Estimated by a model fitted to DFT

| compound | theory | remark | work of separation W_sep [J/m^2] |
|---|---|---|---|
| R-3m Bi(0001) on Fd-3m LuRh2(111) | ML-predicted r²SCAN+rVV10 | - | 1.68 |
| bct In(110) covered by orthorhombic Cu3Sn(001) | ML-predicted r²SCAN+rVV10 | - | 1.32 |
| A15 W(111) covered by fluorite-type PtIn2(111) | ML-predicted r²SCAN+rVV10 | - | 3.37 |
| B3 BeTe(110) covered by orthorhombic Fe3Al2Si4(010) | ML-predicted r²SCAN+rVV10 | this method failed a lab check: work of separation | 1.17 |